Pb3PdMn4F16 [Cm] by ML-r²SCAN+U → hole density of states mass 9 m_e
Au2Mn3Y [Cmmm] by ML-r2SCAN meta-GGA → states at the Fermi level 0.54 per eV per atom
a-SiO2–MgO–Y2O3–B2O3 (79.4 mol% SiO2, 14.8 mol% MgO, 3.7 mol% Y2O3, 2.1 mol% B2O3) by ML-r²SCAN+rVV10 (remark: a learned potential made the glass) → mean bond length 1.74 Å
terbium oxysulfide [P-3m1], 300 K by ML-r2SCAN meta-GGA → median free path (heat carriers) 70 nm
Zn5La4P [P-1] by ML-r2SCAN meta-GGA → resistivity times mean free path 28 ×10⁻¹⁶ Ω m²
Cu3Pt2La [Fd-3m] by ML-r2SCAN meta-GGA → permittivity at 633 nm (ε2) 21
MgRa3Te2O9 [P-3m1] by ML-r2SCAN meta-GGA → interband ε2 (1.25 eV) 4.9
TlHgNi2 [I4/mmm] by ML-r2SCAN meta-GGA → size of the spin polarisation at Fermi level 5 %